Estimates for ideal, clean interfaces

Compound & Method & Remark & Work of separation [J/m2] \\
\hline
LiRhO$_{2}$(10$\bar{1}$4) (R$\bar{3}$m) with a Ti$_{3}$AlN(110) (Pm$\bar{3}$m) overlayer & estimated r2SCAN+rVV10 & this method failed a lab check: work of separation & 4.7 \\
RbSmSe$_{2}$(10$\bar{1}$1) (R$\bar{3}$m) with a PdSi(101) (Pnma) overlayer & estimated r2SCAN+rVV10 & this method failed a lab check: work of separation & 0.6 \\